Surrogate-model predictions

ML-HSE06 run on 4H-SiC, substitutional Bi on the Si site directly beside a single F interstitial finished: binding energy (positive if they attract) (Bi_Si(+1) + F_i(+1) → Bi_Si–F_i(+2)) = -0.24 eV
ML-estimated HSE06 run on rhombohedral LaAlO3, first-neighbour pair formed by F at an interstitial site and interstitial Li finished: binding energy of the complex formed via F_i(-1) + Li_i(+1) → F_i–Li_i(0) = 0.5 eV
ML-predicted HSE06 run on α-quartz SiO2 (P3221), nearest-neighbor pair of Sn at a Si site and an Ag_Si substitution finished: pair binding energy at total charge -3 = 0.18 eV
surrogate HSE06 run on monoclinic HfO2, extra Li atom between lattice sites adjacent to substitutional Be on the Hf site finished: binding energy (positive if they attract) (Be_Hf(+1) + Li_i(+1) → Be_Hf–Li_i(+2)) = 0.99 eV
ML-estimated HSE06 run on wurtzite AlN (P63mc), Mn at an Al site paired with a Mn_Al substitution finished: binding energy (positive if they attract) (between neutral defects) = 0.52 eV
ML-predicted HSE06 run on alpha-SnO (P4/nmm), nearest-neighbour configuration of a single C atom replacing Sn and N at a site normally held by O finished: binding energy (positive if they attract) (C_Sn(0) + N_O(-1) → C_Sn–N_O(-1)) = 0.47 eV
ML-estimated HSE06 run on alpha-Al2O3 (R-3c), substitutional P on the Al sublattice paired with a F_i interstitial finished: charge-neutral pair binding energy = 3.66 eV
estimated HSE06 run on cubic GaSb, nearest-neighbor pair of substitutional Mo on the Ga sublattice and F on the Sb site finished: binding energy (positive if they attract) (F_Sb(0) + Mo_Ga(+1) → F_Sb–Mo_Ga(+1)) = 0.81 eV
surrogate HSE06 run on MgO (Fm-3m), Co_i-H_i complex finished: binding energy (positive if they attract) (Fermi level at the valence band's top) = -1.06 eV
ML-HSE06 run on zinc-blende GaAs, Zn on Ga's site next to interstitial Na finished: complex binding energy, Zn_Ga(-1) + Na_i(+1) → Zn_Ga–Na_i(0) = 0.4 eV
ML-estimated HSE06 run on 3C-GaP, Al on Ga's site next to Zr on Ga's site finished: reaction energy gain for Al_Ga(0) + Zr_Ga(0) → Al_Ga–Zr_Ga(0) = 0.05 eV
ML-estimated HSE06 run on rutile GeO2 (P42/mnm), Mn occupying one Ge site and O at a site normally held by Ge on neighbouring sites finished: E_B (neutral) = 0.83 eV
ML-HSE06 run on zinc-blende CdTe, B_Cd-Cu_Cd pair finished: binding energy for all-neutral constituents = 1.56 eV
ML-HSE06 run on β-Ga2O3, Hf_Ga-K_Ga complex finished: E_B (neutral) = 3.39 eV
estimated HSE06 run on hexagonal La2O3, single N interstitial as a nearest neighbour of a single N interstitial finished: fixed-charge binding energy (q = 0) = 1.18 eV
estimated HSE06 run on tetragonal rutile SnO2, complex of substitutional Sn on the O site and substitutional W on the Sn site at nearest-neighbour separation finished: neutral complex dissociation energy = 1.7 eV
estimated HSE06 run on diamond cubic Si (Fd-3m), C-on-Si substitution as a nearest neighbour of the Si_i defect finished: binding energy when E_F lies at the valence band's top = 0.77 eV
ML-HSE06 run on monoclinic ZrO2, single W atom replacing Zr in the first coordination shell of the Ta_Zr substitutional defect finished: binding energy of the complex formed via Ta_Zr(0) + W_Zr(0) → Ta_Zr–W_Zr(0) = 0.14 eV
ML-HSE06 run on diamond, B_C-Cl_C complex finished: stabilization energy of the pair in B_C(-1) + Cl_C(+2) → B_C–Cl_C(+1) = 3.36 eV
ML-estimated HSE06 run on zircon-type ZrSiO4, nearest-neighbor pair of interstitial H and a Ge atom occupying a Si site finished: binding energy of the neutral pair = 0.76 eV
ML-HSE06 run on CaF2 (Fm-3m), Cd replacing a Ca atom paired with Cl at a F site finished: binding energy (positive if they attract) (Fermi level at mid-gap) = 0.84 eV
ML-HSE06 run on In0.5Ga0.5As, with In and Ga in alternate (001) planes (the real alloy is mostly random), nearest-neighbor pair of a Zn_In substitution and Sn at an In site finished: binding energy (attraction positive) for Sn_In(+1) + Zn_In(-1) → Sn_In–Zn_In(0) = 0.25 eV
ML-predicted HSE06 run on sinoite (Si2N2O), complex of B at a Si site and Hf at a Si site finished: pair binding energy at total charge -1 = 0.38 eV
ML-estimated HSE06 run on rutile TiO2, B substituting for Ti paired with Na in place of one Ti atom finished: binding energy (positive if they attract) (B_Ti(+1) + Na_Ti(-1) → B_Ti–Na_Ti(0)) = 1.25 eV
surrogate HSE06 run on hexagonal BN, Li on B's site next to a vacancy of B finished: energy lowering upon pairing, Li_B(-2) + v_B(-1) → Li_B–v_B(-3) = -0.01 eV
estimated HSE06 run on wurtzite GaN, interstitial Be next to interstitial Mn finished: Fermi-level-dependent binding energy at mid-gap = -0.32 eV
surrogate HSE06 run on InGaZnO4 (P2/m), complex of Si substituting for In and Ti in place of one Ga atom, an ordered alloy finished: neutral binding energy = -0.13 eV
estimated HSE06 run on germanium, Cr_i defect paired with N substituting for Ge at nearest-neighbour distance finished: binding energy (positive if they attract) (N_Ge(0) + Cr_i(+1) → N_Ge–Cr_i(+1)) = 1.67 eV
ML-estimated HSE06 run on β-Si3N4, complex of an Al_Si substitution and Ga replacing a Si atom finished: binding energy associated with Al_Si(-1) + Ga_Si(-1) → Al_Si–Ga_Si(-2) = -0.74 eV
ML-predicted HSE06 run on HfZrO4 (Pc), Cr_i interstitial beside Si at an O site, an ordered alloy finished: binding energy of the +8 complex = -0.96 eV
estimated HSE06 run on wurtzite ZnO, Na at an interstitial site next to a single C interstitial finished: binding energy (Fermi level at the conduction band's bottom) = 0.36 eV
estimated HSE06 run on bulk 2H-WSe2, F_Se-Re_W complex finished: equilibrium binding energy at the conduction band's bottom = 0.55 eV